Estimates, from a fitted model

ML-estimated band gap [eV]
KBaH3: 4.3
Cs2SnBr3.6Cl2.4 [#225]: 3.5
Cd0.78Cu0.22S: 1.8
La0.94Mn0.06Se2 [#129]: 1.0
Ba2C9S12O8: 4.4
AgSb0.01In4.99S8: 1.8
SWO6: 3.6
MgLi2Si: 1.0
BSb3TeO9: 3.4
Sn0.05Mn0.95Se: 2.7
Tb1.2Sm0.8O3: 4.6
Eu2Te6Mo3O24: 2.6
AgHgSnTe4Tl [#82]: 0.39
Dy0.94Er0.06ClO: 5.6
Ca1.1Eu0.001Mg0.899Si2O6: 7.9
EuRbSe2: 1.5
SiS1.92Se0.08: 3.3
InCoS3: 1.3
Li4.8Al0.2SeO6: 4.8
K0.85Ag0.15EuSiS4: 1.7
Ga0.5Yb0.5Te: 0.75
Rb0.04K0.96AuBr4: 1.9
GeSr0.94Ba0.06S3: 3.1
Sc2MgTe4: 1.2
K6Ta3.5Nb0.5S22: 2.0
ZrCu2Na2N4: 1.6
Sr2Ni0.3Zn0.7TeO6: 4.0
ScTlP2Se6: 1.6
Ge2Fe2Se5: 1.2
NdAgS2: 2.2
Ni15Te12Br0.2Cl9.8O34: 3.1
Na0.5Li0.5BiI4O12 [#9]: 3.5